A fitted model's guesses for materials that may not exist.

[ML-r2SCAN+rVV10] intermetallic Hg₄Sn₂₃(110) slab (I4̄3m): valence band maximum below the vacuum level = 4.6 eV
[ML-GGA-PBEsol] francium lanthanum tantalum oxide FrLaTa₂O₇ (Imma), (100) face: valence band maximum below the vacuum level = 4.3 eV
[ML-r2SCAN+rVV10] NaZnAsO4 (I-4), (100) surface: valence band maximum below the vacuum level = 7.6 eV
[ML-r²SCAN] Cs3KAu4 (Pmmm), (011) surface: valence band maximum below the vacuum level = 3.2 eV
[ML-r2SCAN+rVV10] Ba₃Pb₄IF₁₃(102) slab (P1̄): valence band maximum below the vacuum level = 5.7 eV
[ML-r²SCAN] ZnMn3O7 (P63), (10-10) surface: valence band maximum below the vacuum level = 6.9 eV
[ML-r2SCAN+U] CoGeMoO₆(112̄2) slab (P312): valence band maximum below the vacuum level = 7.0 eV
[ML-r2SCAN+rVV10] Ca₂YW₂O₈(TaO₄) (I4₁/a), (001) face: valence band maximum below the vacuum level = 7.8 eV
[ML-r²SCAN] ScGa3P4 (I-42m), (102) surface: valence band maximum below the vacuum level = 5.5 eV
[ML-r2SCAN+rVV10] rubidium mercury oxide RbHg₂O₂ (P1̄), (011̄) face: valence band maximum below the vacuum level = 4.6 eV
[ML-r2SCAN+rVV10] Fe(Zn₄H₈O₂)Cl₂·2H₂O(011) slab (P2₁/c): valence band maximum below the vacuum level = 4.0 eV
[ML-r²SCAN] Sr3LaWN5 (Cmcm), (010) surface: valence band maximum below the vacuum level = 2.4 eV